Estimates, from a fitted model

# ML-estimated θ_D [K]; ML-estimated thermal conductivity [W/m·K]; ML-estimated melting point [K]
CeCo4As12 405 5.4 1390
La0.99Sm0.01Fe3B4O12 522 5.3 1474
Ti3Al0.07Ga0.93 435 7.7 1715
SmIn2Ga2 210 22.0 961
In4As6Au7 172 14.4 837
CeSi2Ge3Ru4 363 4.19 1782
Nb20.4Ru5.529Fe0.171Ge3.9 407 12.9 2159
TmCSn 275 18.1 1766
La2Ga8Fe 308 18.4 1242
Cu13Au9 240 186 1188
Li2CeAs2 305 3.69 1468
Er0.01Lu0.99Ni0.68Si3.13 473 22.9 1577
GeNi2S4 354 3.22 1211
ZrGeRu2 435 9.6 2158
Ca11Sb8 236 1.31 1696
ZrTeP 303 7.1 1632
Ni0.3Cu0.7 379 179 1270
Ge4Ir (I41/acd) 326 12.2 1170
CsAs2Sn2 178 2.55 973
InPt2Sc 215 28.6 1928
La3Ni20Bi6 241 10.7 1373
GdNi2As2 287 16.2 1686
KAsSe6 158 0.72 635
Ba2SeO 189 2.23 1836